Rough figures, taken from calculations and perturbed at random

Calculations on a pair made of S incorporated on the O sublattice and Li incorporated on the Ga sublattice in beta-gallium oxide with approximate DFT-HSE06 yield an E_b for (Li_Ga–S_O)′′ from Li_Ga′′ + S_O^{×} (> 0 is attractive) of 0.24 eV.
With approximate DFT-HSE06, we obtain for Sn on Si's site next to interstitial Na in α-quartz SiO2 (P3221) an E_b for neutral defects (> 0 is attractive) of 2.82 eV.
Calculations on Mn on Ga's site next to interstitial F in wurtzite GaN (P63mc) with approximate DFT-HSE06 (remark: Mn_Ga–F_i can rearrange into a lower defect; F_i can rearrange into a lower defect) yield an E_b for (Mn_Ga–F_i)^{•} from Mn_Ga^{•} + F_i^{×} (> 0 is attractive) of 1.13 eV.
Calculations on a pair made of P incorporated on the C sublattice and Be incorporated on the Si sublattice in 4H-silicon carbide with approximate DFT-HSE06 yield an E_b for (Be_Si–P_C)^{×} from Be_Si′ + P_C^{•} (> 0 is attractive) of 1.7 eV.
Calculations on a pair made of Zr incorporated on the Hf sublattice and Si incorporated on the Hf sublattice in monoclinic hafnium oxide with approximate DFT-HSE06 yield an E_b for E_F = E_v + E_g/2 (> 0 is attractive) of -0.11 eV.